Surrogate-model predictions

Task: estimate the ML-r2SCAN meta-GGA result for As migration by the interstitial mechanism in SiC (P63mc) (4H, charge 0).
Answer: migration barrier 1.61 eV

Q: What does ML-HSE06 hybrid DFT give for substitutional silver on the hafnium site adjacent to substitutional fluorine on the oxygen site in HfO2 (Pca2_1, No. 29)?
A: The E_bind (> 0 is attractive) for neutral pair from neutral constituents is 5.52 eV.

Task: estimate the surrogate HSE06 hybrid DFT result for silicon-vacancy-assisted migration of silicon-site zinc in Si (q=+2).
Answer: migration barrier 1.33 eV

Task: estimate the ML-estimated HSE06 hybrid DFT result for substitutional barium on the aluminum site adjacent to substitutional antimony on the aluminum site in corundum (Al2O3) (remark: shallow levels aren't counted).
Answer: ε(2+/+) − Ev 0.83 eV